According to ML-r2SCAN+rVV10, Ba2PH in R-3m has a K0 of 31.0 GPa.
At the ML-r2SCAN+rVV10 level, Bi2O2ICl in P4/nmm shows a K0 of 45.0 GPa.
At the ML-r2SCAN+rVV10 level, Cd2Si2PAs3 in P2221 shows a K0 of 74 GPa.
According to ML-r²SCAN, BaMg3Co8Sn3Sb2 in Cm has a K0 of 70 GPa.
At the ML-r²SCAN level, Ni8PdS8 in Fm-3m shows a K0 of 120 GPa.
According to ML-r2SCAN+rVV10, HF in F-43m has a K0 of 20.8 GPa.
According to ML-r2SCAN+rVV10, Sr3Sn8Ge4Rh3 in C2/m has a K0 of 71 GPa.
According to ML-r²SCAN, Sc2Pd5In in Pbam has a K0 of 144 GPa.
At the ML-r²SCAN level, Sr8VFe7Pd4 in I4/mmm shows a K0 of 38.5 GPa.
At the ML-r2SCAN+rVV10 level, Ba3SeO2 in Immm shows a K0 of 57 GPa.
According to ML-r2SCAN+rVV10, BaCa3Po4 in I4mm has a K0 of 32.4 GPa.
At the ML-r²SCAN level, Ca3TbGe3SbPd20 in P4/mmm shows a K0 of 136 GPa.